Output of a DFT surrogate for real and hypothetical materials (not first-principles results):

Sr2InGaSe5 (space group P3, trigonal) / ML-HSE06 / high-frequency dielectric constant: 6.20
AgAu4F3Cl2 (space group C2221, orthorhombic) / ML-HSEsol / high-frequency dielectric constant: 4.32
BaTlFe2AgO7 (space group P-1, triclinic) / ML-HSE06 / high-frequency dielectric constant: 5.48
SrTiV3GaBi2O12 (space group C2/m, monoclinic) / ML-r²SCAN+U and HSE06 / high-frequency dielectric constant: 5.45